Compound, Space group, Functional, G [GPa]
Co2 O7 Sb2, I4_1/amd, ML-r2SCAN+U, 75
Pd4 V1 Zr1, C2/m, ML-r²SCAN, 59
As2 Au1 Ca2, P2_1/m, ML-r2SCAN+rVV10, 29
Ag3 Al2 S6 Y1, P2_1/c, ML-r²SCAN, 16
Mg1 Rh2 Si1, Fm-3m, ML-r2SCAN+rVV10, 95
Bi7 Cs3 Se12, I2_13, ML-r²SCAN, 11
Ga3 In3 La4 Rh1 Tc2, C2/m, ML-r²SCAN, 31
SnNi3As16, P1, ML-r²SCAN, 48
Al6 Au1 Pd4 Pt1, R3m, ML-r²SCAN, 51
Ga1 La3 Mg2, P-3m1, ML-r²SCAN, 22
Ag2 In2 Sr1, C2/m, ML-r²SCAN, 16
Cu1 Mg5 Ni1 O8 Zn1, Immm, ML-r2SCAN+U, 110
Ba4Ca2SbP3, P21, ML-r²SCAN, 16
Br1 Cl2 N1 Pr2, Ibam, ML-r2SCAN+rVV10, 24
Mn3Co3Cu2S9, C2/m, ML-r²SCAN, 38
Mo2 Ti2 V2 Zn1, I4/mmm, ML-LDA, 49
Be4 S1 Se3, Pmn2_1, ML-r²SCAN, 59
As3 Fe2 Na3 Ta2, P2_1, ML-r²SCAN, 33
CsBiTe2, R-3m, ML-r2SCAN+rVV10, 16
Cu2 Ni1 Sr3, P-3m1, ML-r²SCAN, 14
Ba2 Hf1 O1 S3, C2/m, ML-r²SCAN, 34
SrMnPF, P4/nmm, ML-r2SCAN+rVV10, 43
Cs3 H1 O24 U4 V4, P1, ML-r²SCAN, 17
AuCr4, R-3m, ML-r2SCAN+rVV10, 75
As2 Ge2 Na1, R-3m, ML-r2SCAN+rVV10, 22
Ca1 O4 W1, I4_1/a, ML-r2SCAN+U, 40
Ag1 Au1 Pd2, P4/mmm, ML-PBEsol, 46
Al1 O1 Y3, Pm-3m, ML-PBEsol, 54
Al1 F15 Ni7 S1, Pmm2, ML-r2SCAN+rVV10, 40
Nb5 O15 Sr4, C2/c, ML-r²SCAN, 97
Cr18Tc5O33(CH3)5(BO3), R3, ML-r2SCAN+U+rVV10, 37
Al6 Co7 Mn1, R-3, ML-r²SCAN, 118